Estimated by a model fitted to DFT

## α-quartz SiO2, Fe_Si-H_i pair
surrogate HSE06 results
binding energy (positive if they attract) (Fe_Si(-1) + H_i(-1) → Fe_Si–H_i(-2)): -0.78 eV

## hexagonal La2O3, complex of Ta substituting for La and a W_La substitution
surrogate HSE06 results
remark: shallow levels aren't counted
transition level above valence band (+4/+3): 2.68 eV

## wurtzite GaN, interstitial Be atom directly beside the Hf-on-Ga substitution
ML-HSE06 results
remark: shallow levels aren't counted
transition level for +3/+1 relative to the VBM: 2.84 eV

## ferroelectric orthorhombic HfO2, interstitial Fe atom as a nearest neighbour of a vacancy on the Hf sublattice
ML-predicted HSE06 results
binding energy associated with v_Hf(-4) + Fe_i(+1) → v_Hf–Fe_i(-3): 2.51 eV

## C (Fd-3m), interstitial Cr next to interstitial vanadium (V, which isn't a vacancy)
estimated HSE06 results
pair binding energy ((Crᵢ–vanadiumᵢ)[+2] from Crᵢ[+1] + vanadiumᵢ[+1], positive means attraction): 1.12 eV

## 4H-SiC, In on C's site next to interstitial Fe
surrogate HSE06 results
binding energy (positive if they attract) (In_C(-1) + Fe_i(+1) → In_C–Fe_i(0)): 1 eV

## β-Ga2O3 (C2/m), Y-on-Ga substitution immediately neighbouring Si occupying one Ga site
ML-predicted HSE06 results
E_B (neutral): 0.1 eV

## wurtzite ZnO (P63mc), one Cu atom in place of a host Zn atom with the Cl interstitial as its nearest neighbour
estimated HSE06 results
binding energy associated with Cu_Zn(0) + Cl_i(+1) → Cu_Zn–Cl_i(+1): 0.41 eV

## α-Al2O3 (R-3c), Sr on Al's site next to a vacancy of O
estimated HSE06 results
reaction energy gain for Sr_Al(-1) + v_O(+2) → Sr_Al–v_O(+1): 3.04 eV

## monoclinic ZrO2, Be_Zr-F_O pair
ML-estimated HSE06 results
remark: shallow levels aren't counted
thermodynamic +2/+1 level above the valence band: 0.54 eV

## c-Si, vacancy of Si next to interstitial Na
ML-HSE06 results
association energy for v_Si(0) + Na_i(+1) → v_Si–Na_i(+1): 0.53 eV

## wurtzite AlN (P63mc), lithium atom at an interstitial site beside an arsenic atom occupying a nitrogen site
ML-estimated HSE06 results
energy gain upon As_N(0) + Li_i(-1) → As_N–Li_i(-1): 0.84 eV

## In2O3 (Ia-3), Cu migration by the vacancy mechanism, bixbyite, on In's site, paired with a vacancy of In, charge -4
ML-r2SCAN results
kinetic barrier to long-range diffusion: 1.96 eV

## InP, Mn atom at an interstitial site in the +1 charge state, zinc-blende
ML-estimated HSE06 results
migration barrier: 0.65 eV

## Hf0.5Zr0.5O2 in hafnia's polar orthorhombic form, with Hf and Zr in alternate (001) planes, La on Zr's site next to Si on Zr's site
surrogate HSE06 results
binding energy in the neutral charge state: 0.94 eV

## molybdenite (MoS2) (P63/mmc), single W atom replacing Mo immediately neighbouring W occupying one Mo site
ML-estimated HSE06 results
binding energy for all-neutral constituents: -0.17 eV